Within ML-r2SCAN, B20 Mo11 Nb4(1 0 5) surface [Immm, orthorhombic] is found to have an E<sub>surf</sub> of 2.3 J/m2.
Within ML-r2SCAN+rVV10, IrF<sub>3</sub> (10-14) (R-3c)/TiSi (100) (Fm-3m) (remark: this method failed a lab check) is found to have a work of separation W<sub>sep</sub> of 3.2 J/m2.
Within ML-r2SCAN, quasi-harmonic to first order, Zr2TaSi2 [P4/mbm] is found to have an α<sub>V</sub>/3 at 300 K (r2SCAN) of 7 ×10⁻⁶ K⁻¹.
Cu1 Ga4 Sc2(1 0 3) surface [P4/mmm, tetragonal] was studied in ML-r2SCAN, where its work function φ equals 4.1 eV.